Machine-learning estimates, not calculations

When cubic La (111) covered by TiC (100) is calculated with ML-predicted r2SCAN+rVV10, the work of separation (WoS) is 2.44 J/m².
When BaAg5 (11-21) covered by V (110) is calculated with ML-predicted r2SCAN+rVV10, the work of separation (WoS) is 2.48 J/m².